Estimates, from a fitted model

For each compound: ML-estimated volume per atom [Å³]; ML-estimated heat of formation [eV per atom]
BaU₂Te₂O₁₁, 16.0 -2.57
UK₃Se₃ClO, 29 -1.90
Th2Sb2Ru, 27 -0.94
KU2P3O12, 14.1 -3.05
ThSr₃Se₇, 29 -1.81
USBaO₇ (P2₁/c), 15.2 -2.72
UCrSe4, 23 -1.04
UTeSb₂O₁₀, 14.5 -1.93
Cr₂VPuI₁₁, 37 -0.79
NaNd₀.₆UB₀.₄O₅, 13.9 -3.13
UAl2, 19.9 -0.31
Pb₃PaTmRb₁₂O₁₃, 23 -1.93
Sr₂Fe₀.₉₇Th₀.₀₈₇Te₀.₇₈₃O₆, 12.6 -2.45
SmPaS4, 22 -2.02
LiUO3, 12.6 -3.18
PtIn₅U (P4/mmm), 23 -0.42
UGe2H2 (I4/mmm), 14.3 -0.35
VPo (P6₃/mmc), 23 -0.25
U₂K₂SiO₈F₂, 16.4 -3.21
Cs4U2P5Se17, 31 -0.87
MoU2O9, 16.5 -2.81
Nb₂Th₂O₉, 13.4 -3.52
Pu₅C₃ (I4/mcm), 18.4 -0.35
Ba2Cu2Se5U, 26 -1.51